Neural-network predictions for possibly hypothetical materials (not first-principles results):

## amorphous Lu0.6Al0.4O1.09N0.27/SiGe insulator-semiconductor interface
ML-r²SCAN with hybrid band edges results
remark: a learned potential made the glass; this method failed a lab check
electron barrier: 1.9 eV

## amorphous Al0.9Si0.1O1.13N0.28/1L-WS2 insulator-semiconductor interface
ML-r²SCAN with hybrid band edges results
remark: a learned potential made the glass; this method failed a lab check
electron barrier: 1.7 eV

## amorphous Al0.5Sn0.5O1.5N0.17/InGaAs2 insulator-semiconductor interface
ML-r²SCAN with hybrid band edges results
remark: a learned potential made the glass; this method failed a lab check
electron barrier: 0.7 eV

## amorphous SmO1.09N0.27/4H-SiC insulator-semiconductor interface
ML-r²SCAN with hybrid band edges results
remark: a learned potential made the glass; this method failed a lab check; 4f levels left out
electron barrier: -0.4 eV

## amorphous B0.5Hf0.5O0.39N0.91/GaN insulator-semiconductor interface
ML-r²SCAN with hybrid band edges results
remark: a learned potential made the glass; this method failed a lab check
electron barrier: 1.4 eV

## amorphous Al0.9Hf0.1O1.55/InP insulator-semiconductor interface
ML-r²SCAN with hybrid band edges results
remark: a learned potential made the glass; this method failed a lab check
electron barrier: 2.9 eV

## amorphous Ga2Ti2O7/SiGe insulator-semiconductor interface
ML-r²SCAN with hybrid band edges results
remark: a learned potential made the glass; this method failed a lab check
electron barrier: 0.7 eV

## amorphous HfO2/Ge insulator-semiconductor interface
ML-r²SCAN with hybrid band edges results
remark: a learned potential made the glass; this method failed a lab check
electron barrier: 2.7 eV

## amorphous Ca0.8Nb0.2O1.11N0.12 on GaN
ML-r²SCAN with hybrid band edges results
remark: a learned potential made the glass; this method failed a lab check
electron barrier: 1.2 eV

## amorphous Si0.9Zn0.1O1.9/SiGe insulator-semiconductor interface
ML-r²SCAN with hybrid band edges results
remark: a learned potential made the glass; this method failed a lab check
electron barrier: 3.1 eV

## amorphous Nb0.9Sm0.1O2.4/1L-WS2 insulator-semiconductor interface
ML-r²SCAN with hybrid band edges results
remark: a learned potential made the glass; this method failed a lab check; 4f levels left out
electron barrier: 0.1 eV

## amorphous Ta0.9Al0.1O1.75N0.44/4H-SiC insulator-semiconductor interface
ML-r²SCAN with hybrid band edges results
remark: a learned potential made the glass; this method failed a lab check
electron barrier: -0.1 eV

## amorphous Fe2Ti2O7/GaN insulator-semiconductor interface
ML-r²SCAN with hybrid band edges results
remark: a learned potential made the glass; this method failed a lab check
electron barrier: 0.8 eV

## amorphous Ti0.8Al0.2O1.9/GaN insulator-semiconductor interface
ML-r²SCAN with hybrid band edges results
remark: a learned potential made the glass; this method failed a lab check
electron barrier: 0.8 eV

## amorphous Ga0.9Ta0.1O1.6/1L-MoS2 insulator-semiconductor interface
ML-r²SCAN with hybrid band edges results
remark: a learned potential made the glass; this method failed a lab check
electron barrier: 0.5 eV

## amorphous Ca2Ta2O7/InP insulator-semiconductor interface
ML-r²SCAN with hybrid band edges results
remark: a learned potential made the glass; this method failed a lab check
electron barrier: 2.5 eV

## amorphous Sc0.8Tm0.2O1.5 on SiGe
ML-r²SCAN with hybrid band edges results
remark: a learned potential made the glass; this method failed a lab check; 4f levels left out
electron barrier: 2.1 eV

## amorphous Ge0.9Zr0.1O2/4H-SiC insulator-semiconductor interface
ML-r²SCAN with hybrid band edges results
remark: a learned potential made the glass; this method failed a lab check
electron barrier: 0.2 eV

## amorphous La0.9Mg0.1O0.88N0.38 on GaN
ML-r²SCAN with hybrid band edges results
remark: a learned potential made the glass; this method failed a lab check
electron barrier: 0.5 eV

## amorphous HfO2 on GaSb
ML-r²SCAN with hybrid band edges results
remark: a learned potential made the glass; this method failed a lab check
electron barrier: 2.3 eV

## amorphous Mg0.8Ta0.2O1.3/SiGe insulator-semiconductor interface
ML-r²SCAN with hybrid band edges results
remark: a learned potential made the glass; this method failed a lab check
electron barrier: 2.0 eV

## amorphous Hf0.9La0.1O1.95/1L-WS2 insulator-semiconductor interface
ML-r²SCAN with hybrid band edges results
remark: a learned potential made the glass; this method failed a lab check
electron barrier: 2.2 eV

## amorphous Al0.7Zr0.3O1.2N0.3 on GaAs
ML-r²SCAN with hybrid band edges results
remark: a learned potential made the glass; this method failed a lab check
electron barrier: 1.7 eV

## amorphous Ga0.9Sc0.1Si1.5/GaN insulator-semiconductor interface
ML-r²SCAN with hybrid band edges results
remark: a learned potential made the glass; this method failed a lab check
electron barrier: 0.8 eV